Calculated results with some random noise added

| Crystal | Space group | System | Functional | Remark | Result |
|---|---|---|---|---|---|
| HfZrO4 | Pc | W_Hf substitutional defect adjacent to substitutional Al on the Hf site, an ordered alloy | approximate HSE06 | some electrons of Al_Hf–W_Hf(-4) may be the host's own; Al_Hf–W_Hf(-4) may not be converged | -2/-4 ionization level above the VBM 5.39 eV |
| rhombohedral perovskite LaAlO3 | - | complex of substitutional F on the O sublattice and N in place of one O atom | approximate HSE06 | - | E(+1/0) − E_VBM 1.56 eV |
| hexagonal La2O3 | - | Hf on the La site paired with a Hf_La substitution | approximate HSE06 | - | transition level above valence band (+2/0) 4.8 eV |
| alpha-Al2O3 | R-3c | missing O atom beside a C atom occupying an O site | approximate HSE06 | C_O–v_O(+6) can rearrange into a lower defect; the host may rearrange around C_O–v_O(+6); C_O–v_O(+6) may not be converged; C_O–v_O(+5) can rearrange into a lower defect; C_O–v_O(+5) may not be converged | thermodynamic charge transition level (+6/+5) from the valence band 0.89 eV |
| silicon | - | Ga substituting for Si with the Si vacancy as its nearest neighbour | approximate HSE06 | - | ε(+1/0) above the valence band maximum -0.04 eV |
| bixbyite In2O3 | - | Zr_In substitutional defect directly beside the In vacancy | approximate HSE06 | Zr_In–v_In(+2) can rearrange into a lower defect; the host may rearrange around Zr_In–v_In(+2); the host may rearrange around Zr_In–v_In(+1) | +2/+1 charge-state transition energy above the VBM 0.47 eV |
| β-Ga2O3 | - | beryllium atom occupying a gallium site paired with carbon substituting for oxygen | approximate HSE06 | - | position of the -1/-2 level above the VBM 3.94 eV |
| α-quartz SiO2 | - | B at a site normally held by Si with a single Cu interstitial as its nearest neighbour | approximate HSE06 | the host may rearrange around B_Si–Cu_i(-2) | energy of the 0/-2 transition above the valence band top 6.67 eV |
| zinc-blende GaAs | - | Ga substituting for As adjacent to Be at a site normally held by Ga | approximate HSE06 | - | +1/0 charge-state transition energy above the VBM -0.21 eV |
| InGaZnO4 | P2/m | nearest-neighbour pair of an interstitial O atom and a single Al atom replacing Ga, an ordered alloy | approximate HSE06 | - | transition level above valence band (+1/0) 0.45 eV |
| zincite (ZnO) | - | 1NN complex of N at a site normally held by O with the O monovacancy | approximate HSE06 | - | transition level for +2/+1 relative to the VBM 0.45 eV |
| tungstenite (WS2) | P63/mmc | H_i defect paired with a vacant S site at nearest-neighbour distance | approximate HSE06 | - | thermodynamic charge transition level (+1/0) from the valence band 0.03 eV |
| bulk 2H-MoS2 | - | Cl at a S site next to a Re atom occupying a Mo site | approximate HSE06 | at or just beyond a band edge in HSE06 | transition level above valence band (0/-1) 1.31 eV |
| BN | F-43m | magnesium at a boron site paired with a H_i interstitial | approximate HSE06 | - | ε(+1/0) above the valence band maximum 0.18 eV |
| wurtzite GaN | P63mc | Li_Ga substitutional defect and the As-on-N substitution on neighbouring sites | approximate HSE06 | As_N–Li_Ga can rearrange into a lower defect | transition level above valence band (0/-1) 1.02 eV |
| zinc-blende SiGe | F-43m | one H atom in an interstitial position in the first coordination shell of the Ge monovacancy, an ordered alloy | approximate HSE06 | v_Ge–H_i(-2) can rearrange into a lower defect; v_Ge–H_i(-3) can rearrange into a lower defect; at or just beyond a band edge in HSE06 | transition level above valence band (-2/-3) 1.02 eV |